A fitted model's guesses (not simulated directly):

Calculations on La₃N₁₅Sc₁₀Y₂ (R3̄m) with ML-r²SCAN, quasi-harmonic to first order yield a mean linear thermal expansion coefficient at 300 K from r2SCAN of 10 10⁻⁶/K.

With ML-r2SCAN meta-GGA, we obtain for Li₈Na₄O₃₆Ta₃V₉ (R3m) an orientation-averaged linear expansion coefficient α(300 K) of 13 10⁻⁶/K.

Calculations on C₂₇SmTh₂₆ (P3̄m1) with ML-r²SCAN, quasi-harmonic to first order yield a mean linear thermal expansion coefficient at 300 K from r2SCAN of 8 10⁻⁶/K.

With ML-r²SCAN, quasi-harmonic to first order, we obtain for AsRuTa (F4̄3m) a mean linear thermal expansion coefficient at 300 K from r2SCAN of 6 10⁻⁶/K.

With ML-r²SCAN, quasi-harmonic to first order, we obtain for Co₂Rh₃Ru (Cmcm) a mean linear thermal expansion coefficient at 300 K from r2SCAN of 10 10⁻⁶/K.

Calculations on GaSnV₂ (P4/nmm) with ML-r²SCAN, quasi-harmonic to first order yield a mean linear thermal expansion coefficient at 300 K from r2SCAN of 14 10⁻⁶/K.

Calculations on Mo₄Nb₅Pd (P4/mmm) with ML-r²SCAN, quasi-harmonic to first order yield a mean linear thermal expansion coefficient at 300 K from r2SCAN of 7 10⁻⁶/K.

With ML-r²SCAN, quasi-harmonic to first order, we obtain for I₄NbORb (C2) a mean linear thermal expansion coefficient at 300 K from r2SCAN of 26 10⁻⁶/K.

With ML-r²SCAN, quasi-harmonic to first order, we obtain for BaRh6Si3Ge (P-6m2) a mean linear thermal expansion coefficient at 300 K from r2SCAN of 9 10⁻⁶/K.

With ML-r²SCAN, quasi-harmonic to first order, we obtain for P₂SiTa₄ (Cmcm) a mean linear thermal expansion coefficient at 300 K from r2SCAN of 7 10⁻⁶/K.

Calculations on Cu13Pt3 (P4/mmm) with ML-r²SCAN, quasi-harmonic to first order yield a mean linear thermal expansion coefficient at 300 K from r2SCAN of 13 10⁻⁶/K.

With ML-r²SCAN+rVV10, we obtain for Te₂Th (P3̄m1) an orientation-averaged linear expansion coefficient α(300 K) of 12 10⁻⁶/K.

With ML-r2SCAN meta-GGA, we obtain for BCo₄Mg₈ (Fd3̄m) an orientation-averaged linear expansion coefficient α(300 K) of 15 10⁻⁶/K.

Calculations on BaN2 (I4/mmm) with ML-r²SCAN, quasi-harmonic to first order yield a mean linear thermal expansion coefficient at 300 K from r2SCAN of 19 10⁻⁶/K.

With ML-r2SCAN meta-GGA, we obtain for AgHg₂ (P6₃/mmc) an orientation-averaged linear expansion coefficient α(300 K) of 29 10⁻⁶/K.

Calculations on BSc₃Te (Pm3̄m) with ML-r2SCAN meta-GGA yield an orientation-averaged linear expansion coefficient α(300 K) of 11 10⁻⁶/K.